Crystal & Space group & Case & Functional & Remark & Result \\
\hline
CsTlMnCl4 & P21/m & - & ML-r2SCAN+U+rVV10 & - & estimated bandgap energy 4.27 eV \\
NaAgXeO$_2$ & P$\bar{1}$, No. 2 & - & ML-r2SCAN+rVV10 & without LO-TO splitting & maximum zone-center phonon frequency (no LO-TO splitting) 589 cm⁻¹ \\
Ba2MgRh3C3O9N3 & R3 & - & ML-HSE06 & - & high-frequency dielectric constant ε$_∞$ 4.27 \\
PtTe$_2$(0001)/Zr$_3$N$_4$(100) & - & - & ML-r2SCAN+rVV10 with HSE06 band edges & this method failed a lab check & n-SBH 0.68 eV \\
Be$_6$HfGe$_2$O$_{12}$ & P$\bar{1}$, No. 2 & - & ML-r2SCAN, quasi-harmonic to first order & - & α$_V$/3 at 300 K (r2SCAN) 2.9 ×10⁻⁶ K⁻¹ \\
In0.5Ga0.5As0.9375Sb0.0625/Cd0.0625Mg0.9375Se on InP(001) & - & - & ML-HSE06 with spin–orbit coupling & this method failed a lab check & ΔE$_c$ (Cd$_{0.0625}$Mg$_{0.9375}$Se relative to In$_{0.5}$Ga$_{0.5}$As$_{0.9375}$Sb$_{0.0625}$) 0.95 eV \\
amorphous (B$_2$O$_3$)$_{0.361}$(SiO$_2$)$_{0.449}$(HfO$_2$)$_{0.19}$ & - & - & ML-r2SCAN with HSE06's shift & a learned potential made the glass; this method failed a lab check & estimated Tauc-plot optical bandgap 6.62 eV \\
rutile-type TiO$_2$(101)/Pd(111) interface & - & - & ML-r2SCAN+rVV10 with HSE06 band edges & - & n-SBH 0.84 eV \\
YTa$_3$BeO$_{10}$ & P$\bar{6}$c2, No. 188 & - & ML-GW (G0W0@HSE06) & - & estimated bandgap energy 5.80 eV \\
(111)-oriented RuAu$_3$ surface & Pm$\bar{3}$m, No. 221 & - & an ML model of the study of adsorption in HSE06 (starting from r2SCAN's structures) & - & HSE06 adsorption energy of H -0.45 eV \\
δ-NbN(100)/LaCuO$_2$(01$\bar{1}$2) & - & - & ML-r2SCAN+rVV10 with HSE06 band edges & this method failed a lab check & n-SBH 0.93 eV \\
Tl$_2$Ga$_4$Te$_9$ & P4/m, No. 83 & temperature: 300 & ML-r2SCAN & - & isotopically pure average lattice thermal conductivity at 300 K (r2SCAN, BTE) 0.37 W/mK \\
Y$_{15}$Fe$_{21}$Ag$_7$RhAu$_2$ & P$\bar{4}$, No. 81 & - & ML-r2SCAN & - & bulk elastic modulus 91 GPa \\
SrB2O4 & Pbcn & N on O's site, in the growth that favours it most & ML-r2SCAN with HSE06 band edges & further charges may be stable & defect formation energy at mid-gap 2.03 eV \\
EuMnI$_4$ & P2/m, No. 10 & - & ML-HSE06 & - & estimated bandgap energy 2.86 eV \\
Pb(111) on W2B(101) (CuAl2 structure) & - & - & ML-r2SCAN+rVV10 & this method failed a lab check & ideal work of separation (W$_{sep}$) 2.40 J m-2 \\
TiSi(110)/CuAu(101) interface & - & - & ML-r2SCAN+rVV10 & this method failed a lab check & ideal work of separation (W$_{sep}$) 2.55 J m-2 \\
TlPb$_5$Si$_9$O$_{24}$ & Cm, No. 8 & - & ML-HSE06 & - & formation energy per atom -2.31 eV per atom \\
NOClF$_4$ & I4cm, No. 108 & - & ML-r2SCAN+rVV10 & - & hole effective mass m$_h$* 9.0 m_0 \\
Ni$_2$B(112)/CuAu(101) interface & - & - & ML-r2SCAN+rVV10 & this method failed a lab check & ideal work of separation (W$_{sep}$) 3.12 J m-2 \\
(11$\bar{2}$1)-oriented ThMgCo$_4$ surface & P$\bar{6}$m2, No. 187 & - & ML-r2SCAN & - & E$_{surf}$ 1.68 J m-2 \\
Cs$_2$Li$_2$NpTe$_4$ & C2/m, No. 12 & carriers: holes & ML-HSE06 with spin-orbit coupling where it matters, averaged at 300 K, over all directions & - & average effective mass of holes with the HSE06 hybrid functional 1.11 m_0 \\
CdBiS$_2$F & P4/nmm, No. 129 & Bi_Cd–Cd_Bi double antisite, charge: 0 & ML-r2SCAN+rVV10 & - & total energy change on exchanging the positions of two nearby atoms 1.04 eV \\
GaVO4 & Cmcm & - & ML-r2SCAN & - & formation energy per atom -2.33 eV per atom \\
InAl2As3 & Cc & - & ML-r2SCANh & without LO-TO splitting & maximum zone-center phonon frequency (no LO-TO splitting) 369 cm⁻¹ \\
amorphous Co$_{71}$Ta$_{11}$P$_{18}$ & - & - & ML-r2SCAN & a learned potential made the glass & mass per unit volume 9.72 g/cm³ \\
NaSrLa3BaO8 & Amm2 & - & ML-r2SCAN+U & - & CBM effective mass 1.25 m_0 \\
YTaO$_4$(010) on top of CaO(100) & - & - & ML-r2SCAN+rVV10 & this method failed a lab check & separation work 0.79 J m-2 \\
PbZr$_{0.25}$Ti$_{0.75}$O$_3$/SrZrO$_3$ heterojunction on KTa$_{0.75}$Nb$_{0.25}$O$_3$(001) & - & - & an ML model of a dielectric-dependent hybrid with spin–orbit coupling & this method failed a lab check & ΔE$_v$ (PbZr$_{0.25}$Ti$_{0.75}$O$_3$ relative to SrZrO$_3$) 1.42 eV \\
MoSi & P2/m & - & ML-r2SCAN & - & bulk elastic modulus 229 GPa \\
Ag$_2$MgSiS$_4$ & Pmn2$_1$, No. 31 & Pb$_\text{i}$ center & an ML model of the study of a defect (r2SCAN, against HSE06's band edges) & further charges may be stable & energy of formation of the defect with the Fermi energy at the gap centre, in the growth limit that favours it 2.78 eV \\
Ti2Cu3 on Ge(110) & - & - & ML-r2SCAN with HSE06 band edges & this method failed a lab check & n-SBH 0.51 eV \\